LiMgPt intermetallic (space group Cmcm), (001) slab
functional: ML-r2SCAN
adsorption energy of H by r2SCAN: -0.55 eV

Sc4SbSe2 (310) (space group Cmcm)
functional: an ML model of the study of adsorption in HSE06 (starting from r²SCAN's structures)
adsorption energy of H by HSE06: -1.21 eV